| crystal | space group | system | method | result |
|---|---|---|---|---|
| Sr3La8Zr6Bi4Te17 | No. 160 | - | ML-DFT (r2SCAN) | net spin moment 0.000 μB/atom |
| BaSrNpTl3Se6 | No. 7 | 300 K | ML-r2SCAN+rVV10 | phonon frequency below which 90% of the heat is carried 92 cm^-1 |
| Pr5Th3Zr4N10 | No. 12 | - | ML-DFT (r2SCAN) | RMS Fermi velocity 3.82 ×10⁵ m/s |
| CaRhGe2 | No. 63 | - | ML-DFT (r2SCAN) | VLT (10 nm film) 38.9 % |
| CuLuSeS | No. 9 | - | ML-DFT (r2SCAN) | vibrational Helmholtz free energy at 600 K -176 meV atom⁻¹ |
| ScLuO3 | No. 62 | - | ML-DFT (r2SCAN) | minimum phonon thermal conductivity 1.39 W/(m K) |
| RbV3F9 | No. 191 | - | ML-r2SCAN+U | elastic stiffness C12 42 GPa |
| La2Rh4P3 | No. 119 | - | ML-DFT (r2SCAN) | interband part of Im ε(ω) at a photon energy of 1 eV 27.0 |
| SrMg2RhGa | P4/mmm | - | ML-DFT (r2SCAN) | shear sound velocity 2.45 km/s |
| SrNi2ZnGe | P4/nmm | - | ML-DFT (r2SCAN) | DOS at the Fermi level 0.621 per eV per atom |
| Hf4ZrTi3CuRh3 | No. 63 | - | ML-DFT (r2SCAN) | Young's modulus 152 GPa |
| C6H12PaCuNO5 | No. 9 | - | ML-r2SCAN+rVV10 shifted to the HSE06 gap | direct optical absorption onset E_onset at 1 μm⁻¹ 4.13 eV |